About these data: all values are estimated by a machine-learned model of the named method and are neither calculated nor measured. Some random noise has been added.

Note on a complex of Na in an interstitial position and a Mg substitutional on Ge in zinc-blende SiGe (F-43m, modeled as an ordered alloy): complex binding energy (neutral pair from neutral constituents, positive = bound) with ML-predicted HSE06 hybrid DFT is 1.7 eV.
The relaxed work of adhesion that ML-predicted r2SCAN+rVV10 assigns to the nickel monoaluminide (110)/dinickel boride (112) interface after the addition of F at an areal density of 11.5 nm^-2 (remark: this method has passed no lab check, and failed one on pairs that react) is about 0.82 J m-2.
The predicted binding energy (neutral defects, isolated defects minus complex) for Coᵢ–Te_Ge in Ge (germanium), using ML-predicted HSE06 hybrid DFT, is 0.46 eV.
Turning to the complex formed by a Sc atom occupying a Cu lattice site and interstitial Na in cuprite (Cu$_2$O), the ML-predicted HSE06 hybrid DFT association energy (neutral pair from neutral constituents, isolated defects minus complex) amounts to 1.4 eV.
Using ML-predicted r2SCAN+rVV10, we find that the relaxed work of adhesion for a layer of cadmium (0001) on a substrate of V-ended SrVO3 (001) with 13.0 atoms/nm² of C sandwiched between them (remark: this method has passed no lab check, and failed one on pairs that react) is 0.4 J m-2.
Our ML-predicted r2SCAN meta-GGA estimate of the relaxed adhesion energy (work per area to split the interface, minimized over which surface keeps the impurity) for ruthenium aluminide (110)/scandium diboride (10-11) with 7.2e14 atoms/cm² of O between film and substrate (remark: not checked against measurements) is about 0.8 J m-2.
For the tantalum diboride (AlB2 type)/silicon (111) heterointerface hosting Fe at an interstitial site (remark: an idealized interface), the interfacial segregation energy at the ML-predicted r2SCAN meta-GGA level of theory is -2.21 eV.
The table lists the ML-predicted r2SCAN meta-GGA interfacial segregation energy for the Ta_i defect at an interface site in the potassium (bcc)/silicon (001) stack (remark: an idealized interface) as -1.2 eV.
Using ML-predicted r2SCAN meta-GGA, we find that the work of adhesion (energy per area to part the interface into relaxed surfaces, leaving the impurity where the energy is lower) for the CuZn (110)/cobalt monosilicide (110) junction incorporating 9.2e14 atoms/cm² of S (remark: not checked against measurements) is 1.1 J m-2.
The ML-predicted r2SCAN meta-GGA data give the separation energy per unit area (after relaxation, impurity kept on the side that minimizes the energy) for an overlayer of platinum (111) on ceria (111) with 3.4e14 atoms/cm² of S at the buried interface (remark: not checked against measurements) as about 0.3 J m-2.
Within the ML-predicted r2SCAN meta-GGA approximation, the work of adhesion (energy per area to part the interface into relaxed surfaces, leaving the impurity where the energy is lower) for thallium (0001) bonded to Ti-ended Ti2AlC (0001) with 5.5 atoms of O per square nanometre in between (remark: not checked against measurements) takes the value about 0.8 J m-2.
This section concerns a pair made of a Mg substitutional on Si and a Ni substitutional on Si in zinc blende SiGe (chemically ordered alloy), whose binding energy (positive if they attract) (between neutral defects) in ML-predicted HSE06 hybrid DFT is -0.1 eV.
We consider the gold (001)/diniobium carbide (01-12) stack with 11.3 atoms/nm² of C between the layers (remark: this method has passed no lab check, and failed one on pairs that react), for which the ML-predicted r2SCAN+rVV10 relaxed interfacial work of separation is about 1.46 J m-2.
Checked the ML-predicted HSE06 hybrid DFT binding energy of the complex (positive = bound) for neutral defects for a substitutional gold impurity adjacent to a chlorine interstitial defect in Si-I and got about 1.0 eV.
